These notes report only estimates from a machine-learned model of what the named methods would give, not calculations or measurements. Some random noise has been added.

In this work, the work of separation for the Ni(001)/Al2O3(11-20) (corundum structure) stack with 9.8e14 atoms/cm² of B between the layers (remark: not checked against measurements) at the ML-r2SCAN level is 1.2 J/m2.
ML-HSE06 predicts the neutral-pair binding energy (positive when the pair is more stable than its separate neutral parts) for SiGe, ordered as zinc blende (the real alloy is random) containing a vacancy left by a missing Si atom and Pd on the Ge sublattice as nearest neighbours to be 1.9 eV.
The ML-HSE06 number for the pair binding energy (neutral charge states, negative if unbound) of a single Se atom replacing O immediately neighbouring substitutional As on the O site in rutile GeO2 is 0.9 eV.
Note on a pair of adjacent defects in zinc-blende InP comprising one N atom in place of a host P atom and the F_P substitutional defect: pairing energy (isolated neutral defects minus neutral pair, positive if bound) with ML-HSE06 is 1.1 eV.
As for rock salt-type LiF(001) coated with Sn(100), with H at a coverage of 0.62 ML at the boundary (remark: not checked against measurements), the relaxed separation work (lower of the values for leaving the impurity on the film or on the substrate) with ML-r2SCAN comes out at 0.1 J/m².
Applied to the nearest-neighbour configuration of substitutional Y on the W site and a vacancy on the W sublattice in monolayer WS2, ML-HSE06 gives the neutral complex binding energy as about 0.7 eV.
